ML estimates for materials that may not exist:

| compound | space group | case | theory | remark | result |
|---|---|---|---|---|---|
| K$_2$Zn$_2$Mo$_3$O$_{12}$ | P-1 | - | ML-r2SCAN0 | - | predicted band gap 6.51 eV |
| GaSbO4 | P21/c | Si on Sb's site | ML-HSE06 | further charges may be stable | transition level above valence band (+1/0) 0.58 eV |